Machine-learning estimates, not calculations

tetragonal Co2B(101) on cubic ScPd3(100); estimated r²SCAN+rVV10; work of separation W_sep 3.94 J/m^2
fcc Pd(111) on cubic LiBr(100); estimated r²SCAN+rVV10 (remark: this method failed a lab check: work of separation); work of separation W_sep 0.67 J/m^2
Sb(0001) on Ru-ended RuSi(111) (caesium chloride structure); estimated r²SCAN+rVV10 (remark: this method has passed no lab check, and failed one on pairs that react); work of separation W_sep 1.92 J/m^2
Pm-3m MgAu(111) on P-3c1 Mg4Nb2O9(0001); estimated r²SCAN+rVV10 (remark: this method failed a lab check: work of separation); work of separation W_sep 1.19 J/m^2
cubic V3Sb(111) on cubic Li2S(111); estimated r²SCAN+rVV10 (remark: this method failed a lab check: work of separation); work of separation W_sep 1.63 J/m^2
orthorhombic Sr2Nb2O7(010) on tetragonal InGaP2(112) [zincblende (110)]; estimated r²SCAN+rVV10; work of separation W_sep 0.87 J/m^2
tetragonal Hf2Ge(112) on cubic LuMg(110); estimated r²SCAN+rVV10; work of separation W_sep 2.76 J/m^2
orthorhombic CaBr2(100) on cubic BaS(100); estimated r²SCAN+rVV10; work of separation W_sep 0.41 J/m^2
fcc Rh(111) on AlB2-type YSi2(10-10); estimated r²SCAN+rVV10; work of separation W_sep 4.31 J/m^2
P4/mmm FePt(001) on P63/mcm Hf5Si3(10-11); estimated r²SCAN+rVV10; work of separation W_sep 4.16 J/m^2
Pm-3m Ni3Si(110) on Fm-3m Ba2MgWO6(110); estimated r²SCAN+rVV10 (remark: this method failed a lab check: work of separation); work of separation W_sep 1.59 J/m^2
trigonal BeF2(10-10) on orthorhombic BeSiN2(010); estimated r²SCAN+rVV10; work of separation W_sep 2.3 J/m^2
bcc Na(110) on tetragonal RuIn3(001); estimated r²SCAN+rVV10 (remark: this method failed a lab check: work of separation); work of separation W_sep 1.21 J/m^2
hexagonal Ti2GaC(0001) on orthorhombic YAlO3(100); estimated r²SCAN+rVV10 (remark: this method failed a lab check: work of separation); work of separation W_sep 2.72 J/m^2
tetragonal Ta2Se(001) on cubic SrTe(100); estimated r²SCAN+rVV10 (remark: this method failed a lab check: work of separation); work of separation W_sep 0.37 J/m^2
fcc Ac(111) on chalcopyrite CaGeN2(110); estimated r²SCAN+rVV10 (remark: this method failed a lab check: work of separation); work of separation W_sep 2.01 J/m^2